Within ML-r²SCAN, orthorhombic SrBeH$_3$F in Cmcm is found to have a m$_h$* of 0.9 m_e.
orthorhombic ZnCoGeO$_4$ in Cmcm was studied in ML-r2SCAN+U, where its m$_h$* equals 4 m_e.
Within ML-r2SCAN+rVV10, monoclinic Sc$_2$SnSe$_4$ in C2/m is found to have a m$_h$* of 0.4 m_e.
Within ML-r2SCAN+U, rhombohedral La$_2$MgCoO$_6$ in R$\bar{3}$ is found to have a m$_h$* of 2.8 m_e.
orthorhombic SnTeO$_4$ in Pnna was studied in an ML model of a calculation of effective masses (r2SCAN on HSE06's structure, without spin-orbit coupling), where its avg. m$_h$* equals 2.9 m_e.
trigonal Li$_2$Sn(OH)$_6$ in P$\bar{3}$ was studied in ML-r2SCAN+rVV10, where its m$_h$* equals 5 m_e.
Within ML-r2SCAN+U, orthorhombic Zn$_2$FeBr$_6$ in Amm2 is found to have a m$_h$* of 11 m_e.
Cs2Cd2PdI8 in C2/m was studied in ML-r2SCAN+rVV10, where its m$_h$* equals 2.4 m_e.
Within ML-r²SCAN, rhombohedral KScSeTe in R3m is found to have a m$_h$* of 0.5 m_e.
Within ML-r2SCAN+rVV10, triclinic GaC$_3$H$_7$S$_2$ in P$\bar{1}$ is found to have a m$_h$* of 4 m_e.
tetragonal Ca$_4$MgS$_5$ in I4/m was studied in ML-r²SCAN, where its m$_h$* equals 1.0 m_e.
Within ML-r2SCAN+rVV10, triclinic Rb$_3$KAg$_2$Sb$_2$ in P$\bar{1}$ is found to have a m$_h$* of 4 m_e.
YBiTe3 in P-4 was studied in ML-r2SCAN+rVV10, where its m$_h$* equals 0.7 m_e.
Within ML-r2SCAN+U, monoclinic Ag$_3$NiNbO$_5$ in P2/c is found to have a m$_h$* of 2.1 m_e.
orthorhombic CaBi$_4$O$_9$ in Cmc2$_1$ was studied in ML-r2SCAN+rVV10, where its m$_h$* equals 4 m_e.
scheelite DyVO$_4$ was studied in ML-r²SCAN, where its m$_h$* equals 3.1 m_e.
orthorhombic K$_2$MnGeTe$_2$S$_2$ in Fmm2 was studied in ML-r²SCAN, where its m$_h$* equals 1.4 m_e.
Within ML-r2SCAN+rVV10, monoclinic Tl$_4$V$_3$AsO$_{16}$ in Cc is found to have a m$_h$* of 5 m_e.
Within ML-HSE06 with spin-orbit coupling where it matters, averaged at 300 K, over all directions, hexagonal Sc$_2$(CN$_2$)$_3$ in P6$_3$/mcm is found to have a direction-averaged hole mass from HSE06 of 1.7 m_e.
monoclinic Cs$_2$Rb$_3$TlBr$_6$ in C2/m was studied in ML-r2SCAN+rVV10, where its m$_h$* equals 6 m_e.
orthorhombic La$_3$LuAl$_{22}$Zn$_2$O$_{41}$ in Imm2 was studied in ML-r²SCAN, where its m$_h$* equals 6 m_e.
Within ML-r2SCAN+rVV10, Cs2KGaI4 in P2/m is found to have a m$_h$* of 3.1 m_e.
Within ML-r2SCAN+rVV10, Li4IBrCl2 in P-4n2 is found to have a m$_h$* of 2.2 m_e.
Within ML-r2SCAN+rVV10, triclinic C$_{16}$H$_{28}$F$_6$MnN$_4$ in P$\bar{1}$ is found to have a m$_h$* of 31 m_e.